# Properties predicted by machine learning for materials that may not exist (not first-principles results)

Q: What does ML-r²SCAN give for BaCe2MnTe5 (space group P-1)?
A: The vibrational Helmholtz energy A_vib at 600 K is -250 meV atom⁻¹.

Q: What does ML-r²SCAN give for monoclinic Ag4Ga3 (space group No. 12)?
A: The R(633 nm) is 77 %.

Q: What does ML-r²SCAN give for cubic MnNi6Al (space group No. 225)?
A: The transverse sound velocity is 3.5 km s⁻¹.

Task: estimate the ML-r²SCAN result for Ga2MnSi3 (space group R-3m).
Answer: E(lowest non-FM order) − E(FM) -19 meV per magnetic atom

Q: What does ML-r²SCAN give for tetragonal Pd2CuIn (space group No. 123)?
A: The Young's modulus is 150 GPa.

Q: What does ML-r²SCAN give for monoclinic LaHf3Mg (space group No. 12)?
A: The single-crystal elastic constant C44 is 41 GPa.

Q: What does ML-HSE06 give for monoclinic CaAu(SeO3)2 (space group No. 15)?
A: The estimated SOC-corrected band gap is 2.4 eV.

Q: What does ML-r2SCAN+rVV10 and r2SCAN give for KCdBSe3 (space group Cc)?
A: The intensity of the strongest IR band is 432 km/mol.